Estimates, from a fitted model

# ML-estimated Debye temperature Θ_D [K]; ML-estimated compression modulus [GPa]; ML-estimated melting point T_m [K]; ML-estimated heat conductivity [W/mK]
Nb0.61V0.39 | 289 167 2164 19
TaSe0.77Te1.23 | 162 45.5 1532 5.0
Sr8Ga12.38Si33.62 | 377 74 1071 12
Nb0.79Hf0.21 | 224 153 2347 20
Mo5P2.16B0.84 | 489 276 2166 16
HfTiCoSi | 399 162 1915 9
Li12Co3Si4 | 468 42.8 1008 6.2
Ag2Mo3SO13 | 258 50 861 1.1
ScAlHf | 324 88 1737 13
LuB2Si (R-3m, no. 166) | 540 156 2165 29
FeIrNiSn | 263 190 1455 21
Fe4Mg9Nd11 | 212 42.6 894 3.5
YB2Cu3 | 458 141 1531 28
BaGa5 | 288 52 940 21
BaCuAsF | 265 63 1350 1.8
V2Ni0.7Fe0.3 | 461 203 1589 10
BaBi2 | 142 36.5 1126 6.3
YbIr5 | 281 247 2332 27
PrNiAu2 | 187 105 1402 16
Se0.66Te1.34V | 176 40.0 1177 3.4
As6Nd3Pd20 | 231 132 1441 15
Re3Ge6.8Ga0.2 | 429 174 1572 13
Ta0.98Hf0.02 | 255 195 3194 49
Ho2Co2O5 | 388 153 1953 2.8